NaPrTe2 [Fd-3m], point defect Nb_Pr / ML-r2SCAN+rVV10 with HSE06 band edges (remark: further charges may be stable; 4f levels left out) / transition level above valence band (+1/0) 0.78 eV
Mg2CdO3 [Cmc21], O vacancy / ML-hybrid DFT (HSE06) (remark: further charges may be stable) / transition level above valence band (+1/0) 2.24 eV